These calculated values have been blurred a little, so none is exact.

When N in place of As at the interface of In0.5Al0.5As on In0.5Ga0.5As(001) (1.44×10¹⁴ per cm²) is treated with approximate HSE, the shift of the band offsets (In0.5Al0.5As less In0.5Ga0.5As) is about 0.0 eV.
System: Sb in place of As at the interface of In0.5Al0.5As on In0.5Ga0.5As(001) (0.72×10¹⁴ per cm²); functional: approximate r²SCAN; shift of the band offsets (In0.5Al0.5As less In0.5Ga0.5As): about 0.0 eV.
For the shift of the band offsets (Si0.75Ge0.25 less Si) for O_i at the Si$_{0.75}$Ge$_{0.25}$/Si(110) heterointerface (0.6 × 10¹⁴ atoms per square centimeter) (remark: the alloy is an ordered stand-in), the approximate r²SCAN value is 0.0 eV.
In approximate HSE, the shift of the band offsets (Ge less Si) associated with Sn substituting for Ge or Si at the Ge/Si(001) heterointerface (1.69 × 10¹⁴ atoms per square centimeter) is about 0.0 eV.
The approximate r²SCAN data give the shift of the band offsets (In0.5Al0.5As less In0.5Ga0.5As) for Sc in place of Al, Ga or In at the interface of In0.5Al0.5As on In0.5Ga0.5As(001) (0.72×10¹⁴ per cm²) as about 0.01 eV.
For the InAs/GaSb(001) heterojunction with an interfacial Cl interstitial (1.33 × 10¹⁴ atoms per square centimeter), approximate r²SCAN gives the shift of the band offsets (InAs less GaSb) as 0.12 eV.
The approximate r²SCAN functional places the shift of the band offsets (GaAs less Ge) for Pb in place of Ge at the interface of GaAs on Ge(001) (0.78×10¹⁴ per cm²) at about 0.04 eV.
Next is the In$_{0.25}$Ga$_{0.75}$N/GaN(0001) heterojunction with an interfacial As_N defect (2.85 × 10¹⁴ atoms per square centimeter), where approximate r²SCAN puts the shift of the band offsets (In0.25Ga0.75N less GaN) at -0.13 eV.
Modelling the Al$_{0.5}$Ga$_{0.5}$As/GaAs(001) heterojunction with an interfacial Bi_As defect (1.56 × 10¹⁴ atoms per square centimeter) with approximate HSE, one finds that the shift of the band offsets (Al0.5Ga0.5As less GaAs) is about -0.01 eV.
[approximate r²SCAN] The shift of the band offsets (GaAs less Ge) for the GaAs/Ge(001) heterojunction with C replacing an interfacial Ge atom (1.55 × 10¹⁴ atoms per square centimeter) is about 0.07 eV.
If approximate HSE is used for the AlAs/GaAs(001) heterojunction with an interfacial Cl interstitial (1.56 × 10¹⁴ atoms per square centimeter), the resulting shift of the band offsets (AlAs less GaAs) is about 0.1 eV.
With exchange and correlation described by approximate r²SCAN, the shift of the band offsets (Al0.5Ga0.5As less GaAs) for the Al$_{0.5}$Ga$_{0.5}$As/GaAs(001) heterojunction with an interfacial Bi_As defect (0.78 × 10¹⁴ atoms per square centimeter) is about 0.0 eV.
The approximate r²SCAN functional places the shift of the band offsets (Si0.75Ge0.25 less Si) for N in place of Ge or Si at the interface of Si0.75Ge0.25 on Si(001) (1.69×10¹⁴ per cm²) (remark: another sort of site lies lower; the alloy is an ordered stand-in; a nearly equal site gives another shift) at 0.04 eV.
